| Crystal | Space group | Case | Method | Remark | ε(0/1-) − Ev [eV] |
|---|---|---|---|---|---|
| Ba2Mg3F10 | C2/m | K on Ba's site | ML-r2SCAN with HSE06 band edges | further charges may be stable | 2.37 |
| orthorhombic BiCuPtS3 | P212121, No. 19 | N(S) | ML-r2SCAN with HSE06 band edges | further charges may be stable | 0.04 |
| orthorhombic Mg8B5N10I | Imma, No. 74 | C(N) | ML-r2SCAN with HSE06 band edges | further charges may be stable | 2.15 |
| triclinic C15H18N2O | P-1, No. 2 | Si(N) | ML-r2SCAN with HSE06 band edges | further charges may be stable | 2.89 |
| AgSi2AsSe2 | I-4m2 | As on Se's site | ML-DD-RSH-CAM | further charges may be stable | 0.86 |
| rhombohedral BaMg2Zn4CdP8 | R-3, No. 148 | Co(Mg) | ML-r2SCAN with HSE06 band edges | further charges may be stable | 0.91 |
| tetragonal AgGa2AsSe2 | I-4m2, No. 119 | N(Se) | ML-HSE | further charges may be stable | 0.29 |
| Sr6DyAs3O15 | P-3m1 | F on O's site | ML-HSE | further charges may be stable; 4f levels left out | 3.35 |